Note: every value here is a machine-learned estimate of the named method's result; none was calculated or measured. Some random noise has been added.

Checked the ML-r2SCAN segregation energy (energy change on moving the dopant from inside the semiconductor to its most stable interface site) for the N_Ge substitutional defect at the buried interface of ZrSi2-covered Ge(110) (remark: an idealized interface) and got -2.9 eV.
Going by ML-r2SCAN+rVV10, the relaxed separation energy per unit area for the interface between Ir(111) and B-ended aluminium diboride-type VB2(0001) containing 1.1e15 atoms/cm² of O (remark: this method has passed no lab check, and failed one on pairs that react) should be 0.79 J/m2.
We report the ML-HSE06 binding energy (neutral pair relative to its separate neutral parts, positive if bound) for a pair of adjacent defects in SiGe, ordered as zinc blende (the real alloy is random) comprising Sn substituting for Ge and an interstitial B atom as 0.3 eV.
Modelling Ag at an interstitial site at the interface of VN on Si(001) (remark: an idealized interface) with ML-r2SCAN, one finds that the best-site segregation energy (interface minus semiconductor interior) is -1.4 eV.
In ML-r2SCAN, the work of separation (relaxed separated slabs minus the joined interface, per unit area, with the impurity on its preferred side) associated with V(110)/Ti5Si3(10-10) (Mn5Si3 structure) with a sheet density of 5.3e14 H atoms per cm² between film and substrate (remark: not checked against measurements) is 4.2 J/m².
The ML-r2SCAN+rVV10 data give the film-substrate work of separation (including relaxation, with the impurity remaining on the surface where it is more stable) for the Nb(110)/NbO(110) (niobium monoxide structure) stack with an amount of Cl equivalent to 1 ML between the layers (remark: this method has passed no lab check, and failed one on pairs that react) as 1.9 J/m².
ML-HSE06 neutral-pair binding energy for SiGe, ordered as zinc blende (the real alloy is random) containing one O atom in place of a host Ge atom and the Se_Ge substitutional defect as nearest neighbours: 1.7 eV.
